Neural-network predictions for materials that may not exist:

ML-r²SCAN gives AuLa2Ni4Si3 (space group P-4m2) a formation energy per atom of -0.66 eV atom⁻¹.

ML-r²SCAN gives AlN5Sr6 (space group P63/mcm) an optical permittivity ε_opt of 5.29.

ML-r²SCAN predicts that amorphous Co60B26W14 (remark: a learned potential made the glass) has a mass per unit volume of 10.59 g/cm³.

ML-HSE06 gives a Sr substitutional on Na in InNaSeTe (space group Cc) (remark: further charges may be stable) an ε(0/+) − Ev of 2.02 eV.

ML-r2SCAN+rVV10 predicts that a (31-1)-oriented surface of C4H6DyFO6 (space group C2/m) (from the bulk band edges) (remark: 4f levels left out) has an ionization potential of 7.37 eV.

ML-r²SCAN gives Mg2Ta2Rh3 (space group R-3m) an incompressibility of 138 GPa.

ML-r2SCANh gives IO5Rb3 (space group Cmcm) an optical permittivity ε_opt of 2.60.

ML-r²SCAN gives C5CaLaY2 (space group P2/m) an estimated band gap of 0.00 eV.

ML-r²SCAN gives GaIn3Sr2 (space group Cm) an incompressibility of 40.8 GPa.

ML-HSE06 on a learned potential's paths gives interstitial Ga (Ga_i) diffusion in As7Ga8P (space group F-43m) (ion charge: 3, path: the easiest) a migration barrier of 0.88 eV.

an ML model of a dielectric-dependent hybrid + SOC gives Ba0.5Ca0.5Zr0.75Ge0.25O3/AgNb0.75Sb0.25O3, coherently strained to (001)-oriented BaTiO3 (remark: this method failed a lab check) a valence band offset ΔEv (positive if lower in AgNb0.75Sb0.25O3) of -0.93 eV.

ML-r²SCAN gives a (110)-oriented surface of CdI2 (space group Fd-3m) a surface energy γ of 0.13 J/m2.

ML-HSE06 + SOC predicts that Al0.125In0.875N/In0.125Ga0.875N, coherently strained to (0001)-oriented Al0.0625Ga0.9375N (remark: this method failed a lab check) has a valence band offset ΔEv (positive if lower in In0.125Ga0.875N) of 0.52 eV.

ML-HSE06 gives a (100)-oriented surface of Ge2MgOS6Sr2 (space group P-421m) (from the bulk band edges) an ionization potential of 7.46 eV.

ML-r2SCAN+U predicts that a neutral Cu vacancy in CuVO4 (space group Imma) (Cu-rich) has an energy of formation of 3.73 eV.

ML-r2SCAN+rVV10 predicts that a neutral Tl vacancy in Cs3Tl3Ir2F14 (space group Pc) (Tl-rich) has an energy of formation of 1.69 eV.

ML-r2SCAN+rVV10 gives a-Ta-B-Hf-O (cation ratio Ta:B:Hf = 54:35:11) (remark: a learned potential made the glass) a Young's modulus of 79 GPa.

ML-r2SCAN with hybrid band edges predicts that the interface between a-Al0.8Hf0.2N1.07 and GaN (remark: a learned potential made the glass; this method failed a lab check) has a conduction band offset ΔEc (positive if lower in GaN) of 0.81 eV.

ML-r²SCAN gives CoGe5Mn4Tm3 (space group Pmmm) a shear modulus of 66 GPa.

ML-r2SCAN+rVV10 with HSE06 band edges predicts that a R-3m TlBiTe2(0001)/Fm-3m SrF2(111) heterostructure has a valence band offset ΔEv (positive if lower in SrF2) of 5.31 eV.

ML-r2SCAN+rVV10 predicts that Bi4Se3 (space group R-3m) has an orientation-averaged linear expansion coefficient α(300 K) of 14.2 ppm/°C.

ML-r²SCAN gives As2Ta4W3 (space group P-3m1) a shear modulus of 80 GPa.

ML-r2SCAN+rVV10 predicts that the FeB-type TiSi(110)–Cr(110) interface (remark: this method failed a lab check) has an interfacial cleavage energy of 3.51 J/m2.

ML-r2SCAN+rVV10 gives TaBr2F2 (space group Immm) an electron band mass of 3.6 m₀.